ML estimates for possibly hypothetical materials (not simulated directly):

The point defect Zn$_\text{Bi}$ in bismuth indium tin selenide (Bi$_3$InSn$_2$Se$_8$) (space group C2/m, no. 12) (defect formation energy minimized over growth conditions) was studied in ML-r²SCAN+rVV10 with HSE06 band edges (remark: further charges may be stable), where its defect formation energy with E$_F$ halfway between the VBM and CBM equals 0.81 eV. The point defect O$_\text{P}$ in CdInPSe (space group R3m, no. 160) was studied in ML-HSE06 (remark: further charges may be stable), where its (+1/0) donor level above the valence band equals 1.33 eV. calcium titanium tin fluoride (Ca$_3$Ti$_2$SnF$_{18}$) (space group R$\bar{3}$, no. 148) was studied in ML-r²SCAN+rVV10, where its E$_f$ equals -3.70 eV atom⁻¹. P-3m1 Mg3Sb2(0001) on Fm-3m BaF2(111) was studied in ML-r²SCAN+rVV10 (remark: this method failed a lab check), where its interfacial work of separation equals 0.76 J m-2.